{"formula": "monoclinic BeHgS2 (10-1) surface", "sg": "Cm", "xc": "ML-RPBE", "RPBE adsorption energy of H [eV]": 0.95}
{"formula": "TlHf2C MAX phase (0001) surface", "xc": "ML-r²SCAN", "hydrogen adsorption energy calculated with the r²SCAN functional [eV]": -1.62}
{"formula": "monoclinic CoCu8Si4Ni2 (001) surface", "sg": "P21", "xc": "ML-r²SCAN", "ΔE_ads(CH3) at the r²SCAN level [eV]": 0.48}
{"formula": "tetragonal Mg2K2AsP (112) surface", "sg": "P4mm", "xc": "an ML model of the study of adsorption in HSE06 (starting from r2SCAN's structures)", "energy of adsorption of CO from the Heyd–Scuseria–Ernzerhof (HSE06) functional [eV]": -0.37}
{"formula": "Hf4HgN3", "sg": "Pm-3m", "case": "(221) surface", "xc": "an ML model of the study of adsorption in HSE06 (starting from r2SCAN's structures)", "energy of adsorption of CO from the Heyd–Scuseria–Ernzerhof (HSE06) functional [eV]": -2.39}
{"formula": "CdPd3Te4", "sg": "C2/m", "case": "(001) surface", "xc": "ML-RPBE", "RPBE adsorption energy of N [eV]": 2.15}
{"formula": "Mn3Co13Ru13Rh3", "sg": "Pmmn", "case": "(001) surface", "xc": "ML-r²SCAN", "hydrogen adsorption energy calculated with the r²SCAN functional [eV]": -0.59}
{"formula": "orthorhombic Ti2CaN3 (011) surface", "sg": "Immm", "xc": "ML-RPBE", "RPBE adsorption energy of H [eV]": -0.48}